| Crystal | Space group | Theory | Remark | Result |
|---|---|---|---|---|
| TaNbAlGaO8 | P-1 | ML-DFT (r2SCAN) | without LO-TO splitting | highest phonon wavenumber at q = 0 (without LO–TO splitting) 871 1/cm |
| interface of InGaSb (93.75% In) with In0.6875Al0.125Ga0.1875Sb, pseudomorphic on In0.8125Ga0.1875Sb(001) | - | ML-HSE06 + spin-orbit coupling | this method failed a lab check | valence band discontinuity ΔE_v (positive if higher in In0.9375Ga0.0625Sb) 0.06 eV |
| tetragonal ThMgPN | No. 129 | ML-HSE06, on the structure from r2SCAN | - | HSE06 electronic dielectric constant 8.3 |
| hexagonal Y3BeAlO7 | No. 173 | ML-DFT (r2SCAN) | - | modulus of elasticity in shear 82 GPa |